{"formula": "Ag2Ga2SeS3", "sg": "C2", "xc": "ML-DFT (r2SCAN)", "CBM effective mass [m0]": 0.17}
{"formula": "Ga(IO₃)₃", "sg": "P6₃, no. 173", "case": "(112̄0) surface, from the bulk band edges", "xc": "ML-DFT (r2SCAN)", "valence band maximum below the vacuum level [eV]": 8.2}
{"formula": "Cs3LiGe2Cu2", "sg": "Pnma", "xc": "ML-DFT (r2SCAN)", "ΔEf [eV/atom]": -0.1}
{"formula": "ZnAlSbTe", "sg": "R3m, no. 160", "case": "Mn-for-Zn substitution (MnZn)", "xc": "ML-r2SCAN+rVV10 with HSE06 band edges", "remark": "further charges may be stable", "donor level (+/0) above Ev [eV]": 0.0}
{"formula": "amorphous ZrO₂ with a Ni₃Fe metal gate", "xc": "ML-DFT (r2SCAN)", "remark": "a learned potential made the glass; this method failed a lab check", "effective work function [eV]": 4.4}
{"formula": "HfN(100)/HfSe₂ monolayer junction", "xc": "ML-r2SCAN+rVV10 with HSE06 band edges", "remark": "this method failed a lab check", "n-type SBH [eV]": 0.1}
{"formula": "Ga dissolved in Al at 400 K", "xc": "ML-DFT (r2SCAN)", "grain boundary segregation free energy [eV]": -0.2}
{"formula": "K2Zn(SeO3)2", "sg": "R-3m", "xc": "ML-DFT (r2SCAN)", "shear modulus of elasticity [GPa]": 26}